Machine-learning estimates, not calculations

surrogate HSE06 predicts that Te on C's site next to vanadium (V, which isn't a vacancy) on Si's site in 4H-SiC (P63mc) has an E$_{bind}$ (> 0 is attractive) for Fermi level at the valence band maximum of 0.25 eV.
ML-estimated HSE06 predicts that a pair made of yttrium substituting for hafnium and an interstitial lithium atom in monoclinic HfO$_{2}$ (remark: shallow levels aren't counted) has a (-/0) thermodynamic transition level above the valence band edge of 5.58 eV.
surrogate HSE06 predicts that a pair made of gallium substituting for hafnium and lithium substituting for hafnium in HfZrO$_{4}$ (Pc) (chemically ordered alloy) (remark: shallow levels aren't counted) has a (4-/2-) thermodynamic transition level above the valence band edge of 1.97 eV.
surrogate HSE06 predicts that a pair made of calcium substituting for aluminum and an interstitial carbon atom in θ-Al$_{2}$O$_{3}$ has an E$_{bind}$ (> 0 is attractive) for (Ca$_{\mathrm{Al}}$-C$_{\mathrm{i}}$)$^{+}$ from Ca$_{\mathrm{Al}}^{-}$ + C$_{\mathrm{i}}^{2+}$ of 1.53 eV.